Bi2AsS2 in C2/m, (100) facet, from the bulk band edges by ML-HSE06 -> ionization potential (IP) 5.08 eV
Sr6TiO8 in Fm-3m, (100) facet, from the bulk band edges by ML-HSE06 -> ionization potential (IP) 4.76 eV